Calculated results with some random noise added

approximate HSE06 predicts that a complex of a single La atom replacing Zr and Ta on the Hf sublattice at nearest-neighbour separation in HfZrO4 (space group Pc) (an ordered alloy) has a binding energy of the complex formed via La_Zr(-1) + Ta_Hf(0) → La_Zr–Ta_Hf(-1) of 0.24 eV.

approximate HSE06 gives Hf on the Ge site next to an Y atom occupying a Ge site in quartz-type GeO2 (remark: Hf_Ge–Y_Ge(0) is lower with its parts further apart; Y_Ge can rearrange into a lower defect) a binding energy, neutral complex from neutral partners of -0.27 eV.

approximate HSE06 gives Ta on W's site next to a vacancy of W in bulk 2H-WSe2 (remark: Ta_W–v_W(-3) may not be converged) a pair binding energy (Ta_W(-1) + v_W(-2) → Ta_W–v_W(-3)) of -0.2 eV.

approximate HSE06 gives C substituting for O and C substituting for O on neighbouring sites in m-HfO2 (remark: C_O–C_O(+8) may not be converged; the host may rearrange around C_O–C_O(+8); the host may rearrange around C_O(+6); C_O(+6) may not be converged; a level of C_O–C_O may be missing) a binding energy at E_F = the host's own trapped hole's level of -10.29 eV.

approximate HSE06 predicts that O on P's site next to Si on Ga's site in zinc-blende GaP has a binding energy, neutral complex from neutral partners of 1.18 eV.

approximate HSE06 predicts that Al on the Mg site next to N at an O site in rock-salt MgO (remark: Al_Mg–N_O(+4) may not be converged) has a binding energy associated with Al_Mg(+1) + N_O(+3) → Al_Mg–N_O(+4) of -0.29 eV.

approximate HSE06 predicts that the C_Si-N_C complex in 4H-SiC has a binding energy associated with C_Si(0) + N_C(+1) + 2 e⁻ → C_Si–N_C(-1) of 1.33 eV.

approximate HSE06 predicts that a nearest-neighbor pair of the Si vacancy and substitutional F on the O sublattice in α-quartz SiO2 has a binding energy evaluated at the valence band's top of 3.29 eV.

approximate HSE06 predicts that a S atom occupying a N site beside a S_N substitution in cubic BN has an energy lowering upon pairing, S_N(+1) + S_N(+1) → S_N–S_N(+2) of -0.84 eV.

approximate HSE06 gives B on Al's site next to Si on Al's site in wurtzite AlN a fixed-charge binding energy (q = 0) of 0.53 eV.

approximate HSE06 predicts that the Al_Ga-F_i pair in crystalline InGaZnO4, with Ga and Zn ordered in rows (remark: Al_Ga–F_i(+1) can rearrange into a lower defect; Al_Ga–F_i can rearrange into a lower defect; F_i(+1) can rearrange into a lower defect; F_i can rearrange into a lower defect) has a binding energy of the complex formed via Al_Ga(0) + F_i(+1) → Al_Ga–F_i(+1) of 0.24 eV.

approximate HSE06 gives Cd in place of one In atom beside substitutional Cd on the In sublattice in zinc-blende InP (remark: the host may rearrange around Cd_In–Cd_In(0)) a binding energy (positive if they attract) (between neutral defects) of -0.26 eV.

approximate HSE06 gives the N_O-F_i pair in monoclinic ZrO2 (remark: N_O–F_i(0) can rearrange into a lower defect; N_O–F_i can rearrange into a lower defect; F_i can rearrange into a lower defect) an energy lowering upon pairing, N_O(+1) + F_i(-1) → N_O–F_i(0) of 1.61 eV.

approximate HSE06 predicts that F substituting for O paired with a H interstitial in antiferrodistortive SrTiO3 (remark: sensitive to the host's soft mode; the perfect host can distort, which the reference lacks) has a stabilization energy of the pair in F_O(+1) + H_i(+1) → F_O–H_i(+2) of -0.14 eV.

approximate HSE06 predicts that a Mg atom occupying a Ga site beside As replacing a Ga atom in zinc-blende GaAs has a charge-conserving binding energy for As_Ga(0) + Mg_Ga(-1) → As_Ga–Mg_Ga(-1) of -0.14 eV.

approximate HSE06 predicts that a vacant Sc site beside a missing O atom in bixbyite Sc2O3 has a binding energy (attraction positive) for v_O(+2) + v_Sc(-3) → v_O–v_Sc(-1) of 2.68 eV.

approximate HSE06 gives C on Ge's site next to Ga on Ge's site in diamond-cubic Ge (space group Fd-3m) a binding energy (positive if they attract) (between neutral defects) of 0.48 eV.

approximate HSE06 gives Si substituting for Ga next to a vacant O site in β-Ga2O3 an association energy for Si_Ga(+1) + v_O(0) → Si_Ga–v_O(+1) of -0.97 eV.

approximate HSE06 predicts that a nearest-neighbor pair of the oxygen vacancy and gallium at an aluminum site in α-Al2O3 has a complex binding energy with E_F at the valence band's top of 0.41 eV.

approximate HSE06 gives the V_N defect immediately neighbouring a vacancy on the Ga sublattice in wurtzite GaN an association energy for v_Ga(-2) + v_N(+1) → v_Ga–v_N(-1) of 2.88 eV.

approximate HSE06 predicts that the Si_Hf-Si_Hf pair in HfSiO4 (space group I41/amd) has a binding energy of the neutral pair of 0.42 eV.

approximate HSE06 gives a complex of N in place of one O atom and a F atom at an interstitial site in bixbyite In2O3 (remark: N_O–F_i(+4) can rearrange into a lower defect; N_O–F_i(+4) may not be converged; N_O–F_i can rearrange into a lower defect; F_i can rearrange into a lower defect) a stabilization energy of the pair in N_O(+4) + F_i(0) → N_O–F_i(+4) of 0.97 eV.

approximate HSE06 gives a complex of P at a C site and a vacant C site in diamond a binding energy (positive if they attract) (P_C(+1) + v_C(-1) → P_C–v_C(0)) of 5.65 eV.

approximate HSE06 gives a complex of the Mo monovacancy and the S vacancy at nearest-neighbour separation in bulk 2H-MoS2 an energy gain upon v_Mo(-1) + v_S(-1) → v_Mo–v_S(-2) of 1.85 eV.

approximate HSE06 predicts that a nearest-neighbor pair of Ge in place of one Y atom and Al replacing an Y atom in bixbyite Y2O3 has a binding energy (positive if they attract) (Fermi level at mid-gap) of 0.72 eV.

approximate HSE06 predicts that an extra, interstitial hydrogen atom beside the tungsten vacancy in bulk 2H-WS2 has a fixed-charge binding energy for v_W(-2) + H_i(+1) → v_W–H_i(-1) of 2.05 eV.

approximate HSE06 gives Al occupying one Ti site next to an interstitial H atom in rutile TiO2 (space group P42/mnm) (remark: sensitive to the host's soft mode) a neutral complex dissociation energy of 2.35 eV.

approximate HSE06 gives a complex of the Be vacancy and an O vacancy in wurtzite BeO a stabilization energy of the pair in v_Be(-1) + v_O(+2) → v_Be–v_O(+1) of 2.56 eV.

approximate HSE06 predicts that Na on Zn's site next to a vacancy of Zn in wurtzite ZnO (remark: a level of Na_Zn may be missing) has a binding energy (positive if they attract) (Fermi level at the conduction band's bottom) of -0.98 eV.

approximate HSE06 gives a single Hf atom replacing La immediately neighbouring an interstitial H atom in hexagonal La2O3 a binding energy (positive if they attract) (Hf_La(+1) + H_i(+1) → Hf_La–H_i(+2)) of 0.59 eV.

approximate HSE06 predicts that a nearest-neighbor pair of a hydrogen atom at an interstitial site and the arsenic vacancy in zinc-blende AlAs (space group F-43m) has a binding energy associated with v_As(+1) + H_i(-1) → v_As–H_i(0) of 1.62 eV.

approximate HSE06 gives a vacant Cd site beside Ga on the Cd site in zinc-blende CdTe a binding energy (positive if they attract) (Fermi level at mid-gap) of 0.48 eV.